Estimates, from a fitted model

For each compound: ML-estimated Debye temperature θ_D [kelvin]; ML-estimated incompressibility [GPa]; ML-estimated fusion temperature [K]
Rb2V: 96 6.8 598
SmPTe: 260 66 1664
Hf<sub>8</sub>Ir<sub>4</sub>C<sub>3</sub>O<sub>9</sub>: 340 240 2521
CaTaSe<sub>2</sub>: 280 80 1854
ZnGe (No. 221): 270 65 505
Ni<sub>6</sub>Co<sub>6</sub>C: 430 220 1374
TiGe<sub>2</sub>N: 460 140 1380
CeCoSi<sub>2</sub>W<sub>2</sub>: 340 170 1999
TmSnCu<sub>2</sub>: 290 100 1438
MoReS<sub>4</sub>: 280 58 1448
Fe0.02Ni0.98: 470 190 1702
Mo<sub>0.23</sub>Zr<sub>0.77</sub>: 210 110 1699
ZrPdGe: 380 160 1919
Br<sub>6</sub>Rb<sub>3</sub>Sb: 120 12 725
ZrMn: 330 110 1636
Zn<sub>0.7</sub>Sn<sub>0.2</sub>Te<sub>0.3</sub>Se<sub>0.8</sub>: 220 41 1249
VCr2C1.95O0.05: 670 270 2097
GdNi<sub>5</sub>Si: 380 150 1648
Ba<sub>0.4</sub>K<sub>0.6</sub>SbO<sub>3</sub>: 490 130 1631
SrCoSi3: 440 90 1391
Li<sub>4</sub>CaO<sub>5</sub>: 640 74 1262
SrNi2Sb2: 230 62 1431
MnCoF<sub>5</sub>: 370 50 1020
FeNi<sub>2</sub>: 450 180 1661